A fitted model's guesses (not calculations):

[ML-HSE06] Ag₂HgSeIBr₃ (#51): optical permittivity ε_opt = 5.1
[ML-HSE06] Ba₄BiZr₂SbO₁₂ (#146): predicted electronic band gap = 4.3 eV
[ML-r²SCAN] a-SiO₂/(Ca,Pb)O_x/a-HfO₂ (Ca:Pb = 75:25 in the interlayer) (remark: a learned potential made the glass; this method failed a lab check; the HfO2 is largely crystalline): ΔV_th = -0.91 V
[ML-r2SCAN+rVV10] AuCaTiTe₃ (#12): effective mass (holes) = 1.0 m_e
[ML-r²SCAN] Ag2TiF6 (P21/c) (remark: without LO-TO splitting): highest optical phonon frequency at Γ = 605 cm-1
[ML-r2SCAN+rVV10] monolayer GeSe on Ir(100): unrelaxed W_sep = 3.4 J/m^2
[ML-HSE06] Pr₂ScGaO₆ (#14) (remark: 4f levels left out): predicted electronic band gap = 6.2 eV
[ML-r2SCAN+rVV10] In₇S₈N (#9): bulk elastic modulus = 41 GPa